Estimates, from a fitted model

# ML-estimated low-frequency dielectric constant; ML-estimated bulk modulus B [GPa]; ML-estimated band gap [electron volts]; ML-estimated elastic modulus E [GPa]
K2Ca9MgMn6O23, 18.2, 126, 1.8, 168
Y2MnZnO6 (space group P21/c), 18.2, 178, 2.2, 189
BiP0.05Nb0.95Ni0.007Al0.006N4.022, 38.8, 97, 1.5, 122
PbTi0.5Hf0.5O3, 383, 100, 3.5, 120
Sr2FeBr3O2, 10.4, 37.7, 2.3, 47.0
I2O7, 7.6, 28.2, 3.1, 58
La3Lu4Sc3O15, 24.1, 163, 5.6, 210
Mg0.82Al0.3888La0.0162Si0.775O3, 11.2, 167, 7.7, 226
Sr2HfF8, 9.3, 67, 9.0, 85
Ba0.29Mg0.71O, 13.3, 113, 5.6, 168
CoCaO2, 13.7, 109, 2.5, 141
Ca4NdEu3O10, 18.1, 114, 3.6, 151
Hf0.9O8S2Ti0.1, 12.0, 65, 4.4, 103
Fe0.6Cu0.4Al2O4, 10.9, 201, 2.2, 243
CaNd2O4, 23.4, 113, 5.0, 147
K2MgSnO4, 8.8, 75, 4.1, 101